Machine-learning estimates, not calculations

ML-estimated r2SCAN+rVV10 run on Li(110)/S-terminated Ti2SC(0001) interface (remark: this method has passed no lab check, and failed one on pairs that react) finished: work of separation = 2.9 J/m²
ML-estimated r2SCAN+rVV10 run on tetragonal Zr5Te4(110)/rhombohedral Sb(0001) interface finished: work of separation = 0.5 J/m²
ML-estimated r2SCAN+rVV10 run on cubic Nb3Pt(111)/enargite-type Cu3PSe4(010) interface (remark: this method failed a lab check: work of separation) finished: work of separation = 3.7 J/m²
ML-estimated r2SCAN+rVV10 run on SnSe(100) [Pnma]/cubic InAs(110) interface finished: work of separation = 0.3 J/m²
ML-estimated r2SCAN+rVV10 run on orthorhombic PdSi(011)/rock-salt TbAs(100) interface finished: work of separation = 1.4 J/m²
ML-estimated r2SCAN+rVV10 run on tetragonal HfO2(001)/tetragonal LiOH(001) interface finished: work of separation = 0.7 J/m²
ML-estimated r2SCAN+rVV10 run on tetragonal Zr2Ni(110)/tetragonal Ir3Si(101) interface finished: work of separation = 5.7 J/m²
ML-estimated r2SCAN+rVV10 run on cubic Ca(110)/cubic MgAg(110) interface finished: work of separation = 1.4 J/m²
ML-estimated r2SCAN+rVV10 run on tetragonal ZrSiS(001)/cubic LaZn(100) interface finished: work of separation = 1.7 J/m²
ML-estimated r2SCAN+rVV10 run on cubic LaPt2(111)/cubic V3Si(111) interface finished: work of separation = 3.1 J/m²
ML-estimated r2SCAN+rVV10 run on Im-3m Li(110) on Pnma PtSi(100) finished: work of separation = 2.7 J/m²
ML-estimated r2SCAN+rVV10 run on R-3m Ti5Al2C3(0001) on Fm-3m Pd(100) finished: work of separation = 5.5 J/m²